- non-crystalline TeO2–MgO (81 mol% TeO2, 19 mol% MgO): ML-r2SCAN (remark: a learned potential made the glass) energy of formation -1.63 eV per atom
- non-crystalline SiO2–Ta2O5 (67.5 mol% SiO2, 32.5 mol% Ta2O5): ML-r2SCAN (remark: a learned potential made the glass) energy of formation -2.92 eV per atom
- amorphous As19Ge8Si15Se58: ML-r2SCAN+D3 (remark: a learned potential made the glass) energy of formation -0.21 eV per atom
- non-crystalline SiO2–Al2O3–MgO–TiO2 (54.9 mol% SiO2, 22 mol% Al2O3, 15.9 mol% MgO, 7.3 mol% TiO2): ML-r2SCAN (remark: a learned potential made the glass) energy of formation -3.00 eV per atom
- amorphous As16Sb6Se78: ML-r2SCAN+D3 (remark: a learned potential made the glass) energy of formation 0.02 eV per atom
- non-crystalline As64Sb27Se9 (at.%): ML-r2SCAN+D3 (remark: a learned potential made the glass) energy of formation 0.05 eV per atom
- amorphous SiYAlTiON (17.2 at.% Si, 13.4 at.% Y, 6.1 at.% Al, 1.5 at.% Ti, 51.9 at.% O and 9.9 at.% N): ML-r2SCAN (remark: a learned potential made the glass) energy of formation -2.97 eV per atom
- non-crystalline Si19As14Se67 (at.%): ML-r2SCAN+D3 (remark: a learned potential made the glass) energy of formation -0.24 eV per atom
- non-crystalline Si0.94Al0.06O1.09N0.59: ML-r2SCAN (remark: a learned potential made the glass) energy of formation -2.16 eV per atom
- non-crystalline Si0.52Sc0.27La0.11Al0.1O1.26N0.33: ML-r2SCAN (remark: a learned potential made the glass) energy of formation -2.81 eV per atom
- amorphous Si57Ta24Y11La8 oxide: ML-r2SCAN (remark: a learned potential made the glass) energy of formation -3.08 eV per atom
- amorphous Sc49W42Sr9 oxynitride with 9% N: ML-r2SCAN (remark: a learned potential made the glass) energy of formation -2.73 eV per atom
- non-crystalline Ga8As22Se70 (at.%): ML-r2SCAN+D3 (remark: a learned potential made the glass) energy of formation -0.10 eV per atom
- amorphous As10Ge14Si5Te71: ML-r2SCAN+D3 (remark: a learned potential made the glass) energy of formation 0.08 eV per atom
- non-crystalline Si0.61Al0.31Y0.08O1.65N0.11: ML-r2SCAN (remark: a learned potential made the glass) energy of formation -2.90 eV per atom
- amorphous Sr56Se44 oxide: ML-r2SCAN (remark: a learned potential made the glass) energy of formation -2.36 eV per atom
- non-crystalline Si0.71Al0.29O1.05N0.54: ML-r2SCAN (remark: a learned potential made the glass) energy of formation -2.24 eV per atom
- non-crystalline SiO2–Sc2O3–Y2O3 (79.5 mol% SiO2, 11.4 mol% Sc2O3, 9 mol% Y2O3): ML-r2SCAN (remark: a learned potential made the glass) energy of formation -3.18 eV per atom
- non-crystalline SiO2–Sc2O3 (93.6 mol% SiO2, 6.4 mol% Sc2O3): ML-r2SCAN (remark: a learned potential made the glass) energy of formation -2.99 eV per atom
- non-crystalline Ge33As3Sb17Se36S11 (at.%): ML-r2SCAN+D3 (remark: a learned potential made the glass) energy of formation -0.10 eV per atom
- non-crystalline Al2O3–SiO2 (37.9 mol% Al2O3, 62.1 mol% SiO2): ML-r2SCAN (remark: a learned potential made the glass) energy of formation -3.01 eV per atom
- amorphous SiTiTaON (29.75 at.% Si, 6.69 at.% Ti, 0.74 at.% Ta, 38.94 at.% O and 23.87 at.% N): ML-r2SCAN (remark: a learned potential made the glass) energy of formation -2.14 eV per atom
- amorphous Si46Ta41Ti13 oxynitride with 28% N: ML-r2SCAN (remark: a learned potential made the glass) energy of formation -2.34 eV per atom
- non-crystalline SiO2–La2O3 (95.3 mol% SiO2, 4.7 mol% La2O3): ML-r2SCAN (remark: a learned potential made the glass) energy of formation -2.99 eV per atom